C2/m SrBi2O4(100) on R-3m NaLuS2(10-14) was studied in ML-r²SCAN+rVV10 (remark: this method failed a lab check), where its work of interfacial separation equals 0.43 J/m2.